Machine-learning estimates, not calculations

## cobalt aluminide (110)/Sr-terminated cubic perovskite-type SrVO3 (001) interface
ML-predicted r2SCAN+rVV10 results
remark: this method has passed no lab check, and failed one on pairs that react
work of separation: 1.09 J/m²

## lead (001)/C-terminated ζ-Fe2N-type ditungsten carbide (110) interface
ML-predicted r2SCAN+rVV10 results
remark: this method has passed no lab check, and failed one on pairs that react
work of separation: 1.41 J/m²

## α-V2C (010)/hexagonal lanthanum (0001) interface
ML-predicted r2SCAN+rVV10 results
work of separation: 3.29 J/m²

## trigonal barium zincate (10-12)/tetragonal AlInAs2 (100) [zincblende (110)] interface
ML-predicted r2SCAN+rVV10 results
work of separation: 2.1 J/m²

## hexagonal niobium diselenide (0001)/rhombohedral molybdenum diboride (10-14) interface
ML-predicted r2SCAN+rVV10 results
work of separation: 1.23 J/m²

## cubic calcium (111)/trigonal CaMg2Bi2 (0001) interface
ML-predicted r2SCAN+rVV10 results
remark: this method failed a lab check: work of separation
work of separation: 0.94 J/m²

## bcc tungsten (111)/cubic LaCd (100) interface
ML-predicted r2SCAN+rVV10 results
work of separation: 3.35 J/m²

## Cmcm Hf3AlN(001) on Fm-3m Co(111)
ML-predicted r2SCAN+rVV10 results
work of separation: 3.87 J/m²

## rock-salt thorium monoselenide (100)/hexagonal Hf5Al3N (10-10) interface
ML-predicted r2SCAN+rVV10 results
work of separation: 1.74 J/m²

## cubic TbHg (111)/tetragonal titanium trialuminide (001) interface
ML-predicted r2SCAN+rVV10 results
work of separation: 2.6 J/m²

## bcc tungsten (111)/CaCu5-type ThIr5 (10-10) interface
ML-predicted r2SCAN+rVV10 results
work of separation: 5.32 J/m²

## pyrite-type palladium diarsenide (100)/rhombohedral HgIn (10-14) interface
ML-predicted r2SCAN+rVV10 results
work of separation: 1.36 J/m²

## P6/mmm AlB2(0001) on R-3 Pd20Te7(11-20)
ML-predicted r2SCAN+rVV10 results
work of separation: 3.49 J/m²

## Pm-3m ScAl3(110) on Cmcm YGe3(010)
ML-predicted r2SCAN+rVV10 results
work of separation: 2.65 J/m²

## fcc nickel (111)/cubic lanthanum phosphide (100) interface
ML-predicted r2SCAN+rVV10 results
remark: this method failed a lab check: work of separation
work of separation: 2.51 J/m²

## orthorhombic YGe3 (001)/AlB2-type ytterbium disilicide (11-20) interface
ML-predicted r2SCAN+rVV10 results
work of separation: 1.59 J/m²

## CuZn (110)/rock salt-type sodium fluoride (110) interface
ML-predicted r2SCAN+rVV10 results
remark: this method failed a lab check: a work of adhesion's change between two substrates
work of separation: 0.56 J/m²

## cubic scandium dodecaboride (110)/L10 NbIr (101) interface
ML-predicted r2SCAN+rVV10 results
work of separation: 4.52 J/m²

## hexagonal zirconium (10-10)/monoclinic Nb2Se3 (10-1) interface
ML-predicted r2SCAN+rVV10 results
work of separation: 2.3 J/m²

## hexagonal calcium monophosphide (10-10)/cubic strontium oxide (100) interface
ML-predicted r2SCAN+rVV10 results
work of separation: 0.85 J/m²

## tantalum (110)/B-terminated aluminium diboride-type aluminum diboride (0001) interface
ML-predicted r2SCAN+rVV10 results
remark: this method has passed no lab check, and failed one on pairs that react
work of separation: 5.58 J/m²

## tetragonal InGaP2 (112) [zincblende (110)]/cubic thallium hexachloroplatinate (110) interface
ML-predicted r2SCAN+rVV10 results
work of separation: 0.38 J/m²

## orthorhombic YGe (001)/cubic zinc sulfide (100) interface
ML-predicted r2SCAN+rVV10 results
remark: this method failed a lab check: work of separation
work of separation: 1.5 J/m²

## rhombohedral LiRhO2 (0001)/columbite calcium metaniobate (010) interface
ML-predicted r2SCAN+rVV10 results
work of separation: 0.94 J/m²

## hexagonal chromium antimonide (0001)/CsCl-type TmTl (110) interface
ML-predicted r2SCAN+rVV10 results
work of separation: 1.96 J/m²

## tetragonal Mo3B2 (201)/hexagonal nickel arsenide (10-10) interface
ML-predicted r2SCAN+rVV10 results
work of separation: 2.64 J/m²

## cubic Laves phase PrPt2 (100)/rhombohedral NaHoS2 (10-14) interface
ML-predicted r2SCAN+rVV10 results
remark: this method failed a lab check: work of separation
work of separation: 1.41 J/m²

## hexagonal NdGa2 (0001)/α2-Ti3Al (10-10) interface
ML-predicted r2SCAN+rVV10 results
work of separation: 3.32 J/m²

## orthorhombic LiC (101)/trigonal lanthanum oxysulfide (01-11) interface
ML-predicted r2SCAN+rVV10 results
work of separation: 0.96 J/m²

## cubic lanthanum monotelluride (100)/orthorhombic molybdenum diphosphide (010) interface
ML-predicted r2SCAN+rVV10 results
work of separation: 1.84 J/m²

## Fm-3m YP(100) on Fdd2 Sr3P4(110)
ML-predicted r2SCAN+rVV10 results
remark: this method failed a lab check: work of separation
work of separation: 0.77 J/m²

## P63mc MoN(10-11) on Pnma MoO3(100)
ML-predicted r2SCAN+rVV10 results
remark: this method failed a lab check: work of separation
work of separation: 1.72 J/m²